# Output of a DFT surrogate for possibly hypothetical materials (not simulated directly)

crystal; space group; case; theory; remark; result
Hf2Ni3Pt; P4mm; -; ML-r2SCAN meta-GGA; -; heat of formation -0.62 eV atom⁻¹
Ca2NiCu3Ge4; P-4m2, tetragonal; -; ML-r2SCAN meta-GGA; without LO-TO splitting; highest optical phonon frequency at Γ 249 1/cm
amorphous Sn69Al15W11Zn5 oxide; -; -; ML-r²SCAN+rVV10; a learned potential made the glass; ρ 6.23 g cm⁻³
1L MoSi2N4/Ni(100) interface; -; -; ML-r²SCAN+rVV10 with HSE06 band edges; this method failed a lab check; n-type Schottky barrier 0.01 eV
Ag(001)/SnO2(110); -; -; ML-r²SCAN+rVV10 with HSE06 band edges; -; n-type Schottky barrier -0.30 eV
junction between InAs0.9375Sb0.0625 and MgS0.625Te0.375, coherently strained to (001)-oriented GaSb; -; -; ML-HSE06 + SOC; this method failed a lab check; conduction-band offset (MgS0.625Te0.375 minus InAs0.9375Sb0.0625) 1.56 eV
SnV2MoO6; R3, rhombohedral; -; ML-r²SCAN+U; -; electron band mass 9.5 m_0
Cs2NaMoF6; C2/m, monoclinic; (20-3) slab, from the bulk band edges; ML-HSE06 hybrid DFT; -; ionization potential (IP) 4.32 eV
BiSc(BO3)2; R-3, rhombohedral; O self-interstitial; ML-HSE06 hybrid DFT; further charges may be stable; trap level Et − Ev (1+/0) 0.45 eV
I4/mmm La2O2Te(102) on F-43m AlP(100); -; -; ML-r²SCAN+rVV10 with HSE06 band edges; -; valence-band offset (La2O2Te minus AlP) 0.15 eV
Ba2Nb4Zn3C3; C2/c; -; ML-r2SCAN meta-GGA; -; Drude plasma energy ħΩ_p 2.19 eV
Y4Si2N; I4/mmm, tetragonal; -; ML-r2SCAN meta-GGA; -; shear modulus 50 GPa
CaPd4Cd2; I4/mmm, tetragonal; -; ML-PBEsol + SOC; -; electron-phonon resistivity at 300 K 9.1 micro-ohm cm
Hf4MnN2; P-3, trigonal; -; ML-r2SCAN meta-GGA; -; shear modulus 105 GPa
glassy 55SnO2·17In2O3·28.1SiO2; -; -; ML-r²SCAN+rVV10; a learned potential made the glass; ρ 5.66 g cm⁻³
Ho3InO6; P-1, triclinic; neutral O vacancy defect, O-rich growth conditions; ML-r2SCAN meta-GGA; -; formation enthalpy 4.99 eV